At the ML-r2SCAN+rVV10 level, the Ag2GaAlTe4(001) surface (No. 121) (from the bulk band edges) shows a VBM depth below vacuum of 4.65 eV. According to ML-r²SCAN, the ThHf6ZrO16(001) surface (No. 111) (from the bulk band edges) has a VBM depth below vacuum of 8.15 eV. According to ML-HSE, the KZnP3O9(10-17) surface (No. 146) (from the bulk band edges) has a VBM depth below vacuum of 9.20 eV. At the ML-HSE level, the (011) surface of Cs2Pt3US6 (P21/c) (from the bulk band edges) shows a VBM depth below vacuum of 4.94 eV.